Learned estimates of DFT results for known or invented materials (not calculations).

monoclinic Cs6K3InGa2Sb6 in No. 15 by ML-hybrid DFT (HSE06) → predicted E_gap 1.3 eV
tetragonal Na2Zn5Se6 in No. 115 by ML-hybrid DFT (HSE06) → predicted E_gap 2.2 eV
triclinic La5TaCuSnC2Br12 in No. 2 by ML-HSE06 with spin-orbit coupling → predicted E_gap 1.1 eV
orthorhombic CaZn2WN4 in No. 31 by ML-hybrid DFT (HSE06) → predicted E_gap 3.6 eV
rhombohedral Cd5MnBr12 in No. 146 by ML-hybrid DFT (HSE06) → predicted E_gap 3.5 eV
Cd2LaRhGe2O9 in P3m1 by ML-hybrid DFT (HSE06) → predicted E_gap 2.3 eV
tetragonal Ba2La2Mg2SnS8 in No. 122 by ML-HSE06+D3 → predicted E_gap 2.2 eV
ScRhPtIn in F-43m by ML-hybrid DFT (HSE06) → predicted E_gap 0.0 eV
monoclinic CaAcReN4 in No. 11 by ML-hybrid DFT (HSE06) → predicted E_gap 3.2 eV
monoclinic Li2AsPSe3S3 in No. 12 by ML-hybrid DFT (HSE06) → predicted E_gap 2.0 eV
Mg2BeS3 in P-4m2 by ML-G0W0 with spin-orbit coupling → predicted E_gap 5.0 eV
orthorhombic Ca2ZnS3 in No. 62 by ML-hybrid DFT (HSE06) → predicted E_gap 3.4 eV
orthorhombic V2FeBi25O44 in No. 35 by ML-hybrid DFT (HSE06) → predicted E_gap 3.1 eV
monoclinic C18H14N2O in No. 15 by ML-hybrid DFT (HSE06) → predicted E_gap 3.6 eV
triclinic C16Na16O6 in No. 2 by ML-hybrid DFT (HSE06) → predicted E_gap 3.0 eV
rhombohedral Ag2PdCl6 in No. 148 by ML-hybrid DFT (HSE06) → predicted E_gap 1.9 eV
monoclinic La17GdO24Br6 in No. 10 by ML-hybrid DFT (HSE06) → predicted E_gap 4.5 eV
KGa2Fe2AgF12 in F-43m by ML-hybrid DFT (HSE06) → predicted E_gap 3.1 eV
triclinic AlTiW2O8 in No. 2 by ML-hybrid DFT (HSE06) → predicted E_gap 1.1 eV
hexagonal Cs10TlCrSn13Br42 in No. 194 by ML-hybrid DFT (HSE06) → predicted E_gap 1.8 eV
orthorhombic dicesium zinc tetrachloride in No. 62 by ML-hybrid DFT (HSE06) → predicted E_gap 6.2 eV
SrTiN2 in P21/c by ML-hybrid DFT (HSE06) → predicted E_gap 2.7 eV
monoclinic Ga(NF3)4(NO2)2 in No. 12 by ML-hybrid DFT (HSE06) → predicted E_gap 1.1 eV
orthorhombic KPtIr2O6 in No. 65 by ML-hybrid DFT (HSE06) → predicted E_gap 0.0 eV
ReHg7P16 in Amm2 by ML-hybrid DFT (HSE06) → predicted E_gap 0.0 eV
monoclinic BaSr2(BO3)2 in No. 12 by ML-hybrid DFT (HSE06) → predicted E_gap 5.3 eV
orthorhombic CsPuSbO6 in No. 74 by ML-hybrid DFT (HSE06) → predicted E_gap 2.2 eV
rhombohedral SrGe11Mo3P17 in No. 166 by ML-hybrid DFT (HSE06) → predicted E_gap 0.0 eV
rhombohedral BaHg3Ti4O12 in No. 146 by ML-hybrid DFT (HSE06) → predicted E_gap 3.2 eV
monoclinic BaEu2F8 in No. 12 by ML-hybrid DFT (HSE06) → predicted E_gap 5.1 eV
SbMo2HI6F6 in C2/m by ML-hybrid DFT (HSE06) → predicted E_gap 1.2 eV
Gd2Cu(SO4)2(TeO3)2 in P-1 by ML-hybrid DFT (HSE06) → predicted E_gap 4.3 eV